Surrogate-model predictions

Within ML-estimated HSE06, a complex of a sodium atom occupying a titanium site and antimony in place of one titanium atom in tetragonal SrTiO3 is found to have a binding energy associated with Na_Ti(-3) + Sb_Ti(+1) → Na_Ti–Sb_Ti(-2) of 0.05 eV.
A complex of hafnium in place of one silicon atom and a tellurium atom occupying an oxygen site in quartz (SiO2) [P3221] was studied in estimated HSE06 (remark: shallow levels aren't counted), where its +1/0 ionization level above the VBM equals 2.49 eV.
Hf_i in charge state +2 in SiC (4H) was studied in ML-estimated r2SCAN, where its long-range migration barrier equals 2.38 eV.
As_In + V_In complex, q = -1 in In2O3 (bixbyite) was studied in ML-predicted HSE06, where its migration barrier equals 2.6 eV.